Estimates, from a fitted model

Columns: ML-estimated band gap [electron volts]; ML-estimated formation enthalpy [eV/atom]
Sr3Ge(SbS4)2 is 1.9 -1.24
trigonal TiSnS₃ (P31c, #159) is 0.8 -1.07
GeS₀.₉₅Se₀.₀₅ is 1.6 -0.35
Rb4NiAs4Pt2Se13 is 1.2 -0.56
Gd0.2Ga1.8CuO4 is 2.5 -1.96
CsHf0.48W1.52O6 is 3.5 -2.56
SrV₂CoO₇ is 1.8 -2.45
Ba₄K₁₀Ge₄S₁₇ is 3.6 -1.48
K2Cd5As4 is 0.48 -0.37
BaNaAl₀.₉₂Ga₀.₀₈S₃ is 3.9 -1.81
Eu₂ZnSe₃ is 2.1 -1.80
Ca₂Li₆Ge₄S₁₆Pb₃ is 2.4 -1.03
Li₂AgBiF₆ is 3.9 -2.39
TbCa₂NbO₆ is 3.9 -3.41
NdBaPO is 1.5 -2.40
TlSm0.98Sc0.02Se2 is 1.4 -1.51
Yb₄Hf(SeO)₄ is 1.4 -2.77
KTm7S11 is 2.3 -2.28
La₀.₂Lu₀.₈H₃ is 2.1 -0.58
La₁.₆Nd₀.₄Ga₀.₃₃SbS₅ is 1.8 -1.65
HoAsH₅CS₇ is 2.8 -0.49
orthorhombic KAgBr₂ (Cmcm, #63) is 3.6 -1.25
SrLi₆S₄ is 4.1 -1.67
potassium magnesium phosphate is 7.4 -2.87